| Compound | Symmetry | System | Method | Remark | Acceptor level (0/-) below Ec [eV] |
|---|---|---|---|---|---|
| Mg4Te2W3Se5S3 | P63mc, no. 186 | selenium vacancy defect (Vac_Se) | ML-DD-RSH-CAM | further charges may be stable | 0.2 |